Machine-learning estimates for possibly hypothetical materials:

Calculations on CoCr3Cl8 (#3) with ML-r²SCAN+U+rVV10 (remark: without LO-TO splitting) yield a highest optical phonon frequency at Γ of 338 cm-1.
With ML-r²SCAN+rVV10, we obtain for Si4H8Cl2BO2 (#15) (remark: without LO-TO splitting) a highest optical phonon frequency at Γ of 2743 cm-1.
Calculations on LaInS3 (Pnma) with ML-r2SCAN meta-GGA (remark: without LO-TO splitting) yield a highest optical phonon frequency at Γ of 327 cm-1.
With ML-r²SCAN+U, we obtain for IrNiBa2Ge6 (#225) (remark: without LO-TO splitting) a highest optical phonon frequency at Γ of 247 cm-1.
Calculations on MnTa3 (#223) with ML-r2SCAN meta-GGA (remark: without LO-TO splitting) yield a highest optical phonon frequency at Γ of 252 cm-1.
With ML-r2SCAN meta-GGA, we obtain for glaserite-type V2LuRb3O8 (remark: without LO-TO splitting) a highest optical phonon frequency at Γ of 958 cm-1.
With ML-r²SCAN+rVV10, we obtain for ZnCo4Te7 (#164) (remark: without LO-TO splitting) a highest optical phonon frequency at Γ of 248 cm-1.
With ML-PBEsol+U, we obtain for BeF2 (#64) (remark: without LO-TO splitting) a highest optical phonon frequency at Γ of 947 cm-1.
With ML-r²SCAN+rVV10, we obtain for CuBiTe2 (#62) (remark: without LO-TO splitting) a highest optical phonon frequency at Γ of 174 cm-1.
With ML-HSE06 hybrid DFT, we obtain for BaSc6O20P4 (#2) (remark: without LO-TO splitting) a highest optical phonon frequency at Γ of 1148 cm-1.
With ML-r2SCAN meta-GGA, we obtain for V2TaAg2Se6 (#12) (remark: without LO-TO splitting) a highest optical phonon frequency at Γ of 275 cm-1.
Calculations on RbK2HoAs2O8 (#164) with ML-r2SCAN meta-GGA (remark: without LO-TO splitting) yield a highest optical phonon frequency at Γ of 946 cm-1.
Calculations on TiPd2TlO5 (#14) with ML-r2SCAN meta-GGA (remark: without LO-TO splitting) yield a highest optical phonon frequency at Γ of 734 cm-1.
With ML-r²SCAN+U, we obtain for NiScO4 (#60) (remark: without LO-TO splitting) a highest optical phonon frequency at Γ of 800 cm-1.
With ML-r²SCAN+rVV10, we obtain for CdAg2SiTeS3 (#8) (remark: without LO-TO splitting) a highest optical phonon frequency at Γ of 494 cm-1.
Calculations on Sc7La7Ba6Sb4 (#47) with ML-r2SCAN meta-GGA (remark: without LO-TO splitting) yield a highest optical phonon frequency at Γ of 198 cm-1.
With ML-r2SCAN meta-GGA, we obtain for IrRuAlO6 (#163) (remark: without LO-TO splitting) a highest optical phonon frequency at Γ of 717 cm-1.
With ML-r²SCAN+U, we obtain for FeSr3N3 (#176) (remark: without LO-TO splitting) a highest optical phonon frequency at Γ of 685 cm-1.
With ML-r²SCAN+rVV10, we obtain for Sb8Se3S9 (#2) (remark: without LO-TO splitting) a highest optical phonon frequency at Γ of 331 cm-1.
Calculations on BaSrC2O6 (#158) with ML-r²SCANh (remark: without LO-TO splitting) yield a highest optical phonon frequency at Γ of 1491 cm-1.
Calculations on C3H5RbN2O5 (#58) with ML-r²SCAN+rVV10 (remark: without LO-TO splitting) yield a highest optical phonon frequency at Γ of 3530 cm-1.
With ML-r2SCAN meta-GGA, we obtain for Ni4CdY (#216) (remark: without LO-TO splitting) a highest optical phonon frequency at Γ of 292 cm-1.
With ML-r2SCAN meta-GGA, we obtain for BiSr3O5 (#15) (remark: without LO-TO splitting) a highest optical phonon frequency at Γ of 544 cm-1.
Calculations on Al4BeSb4S (#160) with ML-r²SCAN+rVV10 (remark: without LO-TO splitting) yield a highest optical phonon frequency at Γ of 501 cm-1.